YHfTaO6 (space group P-1), absolute temperature 300 K by ML-r2SCAN+U → thermal diffusivity due to phonons 2.4 mm²/s
LiCdInS3 (space group Cm), absolute temperature 300 K by ML-r2SCAN+rVV10 → thermal diffusivity due to phonons 4 mm²/s
distrontium silicide (Sr2Si) (space group Pnma), absolute temperature 300 K by ML-r2SCAN meta-GGA → thermal diffusivity due to phonons 1.3 mm²/s
Y3FeSb4O12 (space group Pmn2_1), absolute temperature 300 K by ML-r2SCAN meta-GGA → thermal diffusivity due to phonons 0.9 mm²/s
Ca4Ti3Te3SeO21 (space group Cm), absolute temperature 300 K by ML-r2SCAN meta-GGA → thermal diffusivity due to phonons 0.8 mm²/s
NaBF4 (space group I41/a), at 300 K by ML-r2SCAN meta-GGA → thermal diffusivity due to phonons 0.5 mm²/s
CsCuSeS3 (space group Pmn21), at 300 K by ML-r2SCAN+rVV10 → thermal diffusivity due to phonons 0.5 mm²/s
Ag3BaScSe4 (space group P-43m), at 300 K by ML-r2SCAN meta-GGA → thermal diffusivity due to phonons 0.34 mm²/s